Surrogate-model predictions

With estimated hybrid DFT (HSE06), we obtain for a pair made of a K interstitial defect and As on a lattice site in cubic diamond (C) (remark: shallow levels aren't counted) a charge-state transition level (+/0) referenced to the VBM of 4.14 eV.

Calculations on Sc on Al's site next to Sn on Al's site in wurtzite AlN in P63mc with estimated hybrid DFT (HSE06) (remark: shallow levels aren't counted) yield a charge-state transition level (+/−) referenced to the VBM of 4.36 eV.

Calculations on a pair made of a Li interstitial defect and the O vacancy in ordered Hf0.5Zr0.5O2 in Pc (modeled as an ordered alloy) with ML-estimated hybrid DFT (HSE06) (remark: shallow levels aren't counted) yield a charge-state transition level (−/3−) under the CBM of 0.09 eV.

With surrogate hybrid DFT (HSE06), we obtain for a pair made of a Lu atom occupying a Hf lattice site and a C atom occupying an O lattice site in HfO2 in Pca2_1 a binding energy (isolated defects minus complex) for (C_O-Lu_Hf)^{×} formed from C_O^{•} + Lu_Hf′ of 0.39 eV.

Calculations on a pair made of a Zr atom occupying a Si lattice site and an O-on-Si antisite defect in α-quartz SiO2 with ML-predicted hybrid DFT (HSE06) (remark: shallow levels aren't counted) yield a charge-state transition level (0/−) under the CBM of 3.13 eV.

Calculations on a pair made of interstitial N and a N-on-Ga antisite defect in hexagonal GaN with surrogate hybrid DFT (HSE06) yield a binding energy (isolated defects minus complex) for p-type limit, EF = Ev of 1.11 eV.

Calculations on the Ta–vacancy pair moving on the Al sublattice in θ-Al2O3 (charge state -1) with ML-estimated DFT (r2SCAN) yield a migration barrier of 2.84 eV.

With estimated hybrid DFT (HSE06), we obtain for a pair made of an O interstitial defect and an Al atom occupying a Mo lattice site in 2H-MoS2 a binding energy (isolated defects minus complex) for (Al_Mo-O_i)′ formed from Al_Mo′ + O_i^{×} of 0.43 eV.

With ML-predicted hybrid DFT (HSE06), we obtain for a pair made of an O interstitial defect and a Hf atom occupying a Zn lattice site in zinc blende ZnS (remark: shallow levels aren't counted) a charge-state transition level (−/2−) referenced to the VBM of 3.33 eV.

Calculations on diffusion of interstitial H in β-Ga2O3 (charge state -1) with ML-DFT (r2SCAN) yield a migration barrier of 1.03 eV.

Calculations on a pair made of a Sn atom occupying a Si lattice site and a Cl atom occupying a C lattice site in 4H-SiC with ML-estimated hybrid DFT (HSE06) yield a binding energy (isolated defects minus complex) for (Cl_C-Sn_Si)^{••} formed from Cl_C^{••} + Sn_Si^{×} of 0.21 eV.

With ML-hybrid DFT (HSE06), we obtain for a pair made of a Ti atom occupying a Zr lattice site and a C atom occupying a Zr lattice site in monoclinic ZrO2 in P2_1/c (remark: shallow levels aren't counted) a charge-state transition level (3+/2+) referenced to the VBM of 0.39 eV.

Calculations on a pair made of a Hf atom occupying an Al lattice site and a Be atom occupying a La lattice site in rhombohedral perovskite LaAlO3 with estimated hybrid DFT (HSE06) (remark: shallow levels aren't counted) yield a charge-state transition level (2+/+) under the CBM of 4.91 eV.

With ML-predicted hybrid DFT (HSE06), we obtain for C on Si's site next to Cl on Si's site in diamond cubic Si in Fd-3m (remark: shallow levels aren't counted) a charge-state transition level (0/−) referenced to the VBM of 1.08 eV.

With surrogate hybrid DFT (HSE06), we obtain for a pair made of the In vacancy and a Na atom occupying an In lattice site in bixbyite In2O3 a binding energy (isolated defects minus complex) for (Na_In-V_In)^{•} formed from Na_In^{×} + V_In^{•} of 2.01 eV.